Within ML-r²SCAN, CsPd4 (space group Fmmm, no. 69) is found to have a plasmonic quality −ε1/ε2 at 633 nm of 0.3.

Rh2SnAs (space group P21/c, no. 14) was studied in ML-r2SCAN+rVV10, where its plasmonic quality −ε1/ε2 at 633 nm equals 0.0.

Within ML-r²SCAN, La6IrTe2 (space group P-62m) is found to have a plasmonic quality −ε1/ε2 at 633 nm of 0.4.

Within ML-r²SCAN, ScPd9SeS (space group P4/mnc) is found to have a plasmonic quality −ε1/ε2 at 633 nm of 0.0.

Within ML-r²SCAN, CuZn6Ga (space group R-3) is found to have a plasmonic quality −ε1/ε2 at 633 nm of 0.8.

Within ML-r²SCAN, Zr6Cu2Ni7Sn (space group P-3m1) is found to have a plasmonic quality −ε1/ε2 at 633 nm of 0.0.

Within ML-r²SCAN, La3Pt2Sn4 (space group C2/m, no. 12) is found to have a plasmonic quality −ε1/ε2 at 633 nm of 0.0.

Within ML-r²SCAN, Pd2As (space group P4/nmm, no. 129) is found to have a plasmonic quality −ε1/ε2 at 633 nm of 0.2.

Within ML-r²SCAN, ZnAl3 (space group Pm-3m, no. 221) is found to have a plasmonic quality −ε1/ε2 at 633 nm of 1.1.

SrAu2Ti7 (space group P3m1, no. 156) was studied in ML-r²SCAN, where its plasmonic quality −ε1/ε2 at 633 nm equals 0.1.

Within ML-r²SCAN, Ca2Ir4GeP3 (space group P-4m2, no. 115) is found to have a plasmonic quality −ε1/ε2 at 633 nm of 0.2.

BaLa5In6 (space group P2/m, no. 10) was studied in ML-r²SCAN, where its plasmonic quality −ε1/ε2 at 633 nm equals 0.2.

Within ML-r²SCAN, NiPt6Cu5 (space group P2/m, no. 10) is found to have a plasmonic quality −ε1/ε2 at 633 nm of 0.7.

Within ML-r²SCAN, La4Zr4CuGe4PdRh6 (space group P-4m2, no. 115) is found to have a plasmonic quality −ε1/ε2 at 633 nm of 0.0.

Within ML-r²SCAN, SrRh5Bi3 (space group Cmcm, no. 63) is found to have a plasmonic quality −ε1/ε2 at 633 nm of 0.2.

Within ML-r²SCAN, Ca5La10Al12In6 (space group P42/mnm, no. 136) is found to have a plasmonic quality −ε1/ε2 at 633 nm of 0.1.

Within ML-r²SCAN, Sr2NiZn7 (space group P-4m2, no. 115) is found to have a plasmonic quality −ε1/ε2 at 633 nm of 1.0.

Co6Ni5Zn (space group Immm, no. 71) was studied in ML-r²SCAN, where its plasmonic quality −ε1/ε2 at 633 nm equals 0.5.

MgPd3In2 (space group P-3m1, no. 164) was studied in ML-r²SCAN, where its plasmonic quality −ε1/ε2 at 633 nm equals 2.7.

CaPt4Bi12 (space group Im-3, no. 204) was studied in ML-r2SCAN+rVV10, where its plasmonic quality −ε1/ε2 at 633 nm equals 0.3.

Within ML-r²SCAN, Ba2Zn6Ga3 (space group P-62m, no. 189) is found to have a plasmonic quality −ε1/ε2 at 633 nm of 0.2.

BaAu6Ru4 (space group P-6, no. 174) was studied in ML-r²SCAN, where its plasmonic quality −ε1/ε2 at 633 nm equals 0.2.

Within ML-r²SCAN, La2Al5Si2Pd2Rh9 (space group P-1) is found to have a plasmonic quality −ε1/ε2 at 633 nm of 0.1.

Ca2PdSn6 (space group Amm2, no. 38) was studied in ML-r²SCAN, where its plasmonic quality −ε1/ε2 at 633 nm equals 0.3.

Y2Pd4AlSi3 (space group P-4m2, no. 115) was studied in ML-r²SCAN, where its plasmonic quality −ε1/ε2 at 633 nm equals 0.4.

Within ML-r²SCAN, Ca3Mg2Cu3 (space group P63/mcm) is found to have a plasmonic quality −ε1/ε2 at 633 nm of 1.6.

Within ML-r²SCAN, Y2Zn8AgPt3 (space group P1, no. 1) is found to have a plasmonic quality −ε1/ε2 at 633 nm of 0.6.

Within ML-r²SCAN, Pd5Pt4Al4 (space group I4/m, no. 87) is found to have a plasmonic quality −ε1/ε2 at 633 nm of 0.3.

Within ML-r²SCAN, LaAlPdSi2 (space group P4/nmm, no. 129) is found to have a plasmonic quality −ε1/ε2 at 633 nm of 0.0.

Within ML-r²SCAN, MgPd2Cu (space group I4/mmm, no. 139) is found to have a plasmonic quality −ε1/ε2 at 633 nm of 0.5.

Within ML-r²SCAN, La2Zn10Ga3SbRh (space group P1, no. 1) is found to have a plasmonic quality −ε1/ε2 at 633 nm of 0.2.

Within ML-r²SCAN, Sc3PtNi2In3 (space group P-62m) is found to have a plasmonic quality −ε1/ε2 at 633 nm of 0.0.